Learned estimates of DFT results for known or invented materials.

Crystal, Symmetry, System, Functional, Surface energy γ [J/m2]
CdZn7In8Al8O32, Fmm2, (110) surface, ML-r²SCAN, 1.3